# Approximate values from a learned model

- AlHfIr₂ [Fm-3m, No. 225]: ML-DFT (PBEsol) calculated density 16.2 g/cc
- Al₇AuGe₈Re₈ [C2/c, No. 15]: ML-DFT (r2SCAN) calculated density 11.4 g/cc
- CCaTi [P2₁/m, No. 11]: ML-DFT (r2SCAN) calculated density 2.84 g/cc
- AsCuMg [P6₃mc, No. 186]: ML-DFT (r2SCAN) calculated density 5.44 g/cc
- MnNiSn [F-43m]: ML-DFT (r2SCAN) calculated density 7.49 g/cc
- CuGdO₃ [Pnma, No. 62]: ML-hybrid DFT (HSE06) calculated density 7.68 g/cc
- CuO₃Ti [R-3, No. 148]: ML-r²SCAN+U+rVV10 calculated density 5.06 g/cc
- Pd₃Pu [R-3m, No. 166]: ML-DFT (r2SCAN) calculated density 13.1 g/cc
- ZrPd2Rh3 [P6/mmm]: ML-DFT (r2SCAN) calculated density 10.7 g/cc
- CGa₂Mo₄ [Pbam, No. 55]: ML-DFT (r2SCAN) calculated density 9.1 g/cc
- beta-silver aluminate: ML-r²SCAN+rVV10 calculated density 5.55 g/cc
- Ti2AlSi3 [Amm2]: ML-DFT (r2SCAN) calculated density 3.90 g/cc
- Cs₅N₃Ni₂O₇Si₃ [Pca2₁, No. 29]: ML-DFT (r2SCAN) calculated density 4.43 g/cc
- AgClF₁₀Li₃Np [P2₁, No. 4]: ML-HSEsol calculated density 4.64 g/cc
- CaSb₂O₆ (calcium metaantimonate) [C2/m, No. 12]: ML-r²SCAN+U+rVV10 calculated density 5.32 g/cc
- Zn2InAlSb2Te2 [P1]: ML-r²SCAN+rVV10 calculated density 5.30 g/cc